However they are worded, all statements below give machine-learned estimates of the named method's results, not calculations or measurements. Some random noise has been added.

In the case of the cadmium–beryllium complex (Cd$_{Ge}$–Be$_{Ge}$) in zinc-blende SiGe (ordered arrangement of the alloy atoms), the complex binding energy (neutral defects, positive if bound) from ML-estimated HSE06 hybrid DFT is 0.7 eV.
Our ML-estimated HSE06 hybrid DFT estimate of the binding energy (neutral pair from neutral constituents, isolated defects minus complex) for the Co_i–Nb_i complex in Si-I is 1.44 eV.
ML-estimated HSE06 hybrid DFT total cluster binding energy for a dopant-vacancy complex of composition BiBe3V in germanium (Ge) (remark: all defects neutral): 3.9 eV.
ML-estimated HSE06 hybrid DFT binding energy (positive if they attract) (between neutral defects) for Ag on Ge's site next to Zn on Ge's site in zinc-blende SiGe (F-43m, an ordered alloy): 0.2 eV.
Density functional theory with ML-estimated HSE06 hybrid DFT puts the binding energy of the added interstitial for the Cu interstitial added to the dopant-decorated vacancy AsV in Ge (remark: all defects neutral) at 3.3 eV.
For the association energy (neutral pair from neutral constituents, > 0 is attractive) for an interstitial Nb atom next to an interstitial Pt atom in zinc-blende SiGe (ordered mixed crystal), the ML-estimated HSE06 hybrid DFT value is about 0.9 eV.
[ML-estimated HSE06 hybrid DFT] The interstitial trapping energy (energy before capture minus energy after, neutral charge states throughout) for diamond cubic Si (Fd-3m) containing one Au atom in an interstitial position attached to a vacant site bordered by one Bi in substitutional positions is 4.6 eV.
The ML-estimated HSE06 hybrid DFT prediction for the pairing energy (neutral defects, energy cost of separating the pair) of the complex formed by Hf incorporated on the Ge sublattice and a Sc interstitial defect in zinc-blende Si0.5Ge0.5 (alloy with ordered site occupancy) is 1.6 eV.
ML-estimated HSE06 hybrid DFT puts the trap binding energy (last interstitial only, all species neutral, positive if trapped) for a single Pd interstitial held at a cluster of one Sb substituted next to a vacancy in α-germanium at 2.79 eV.
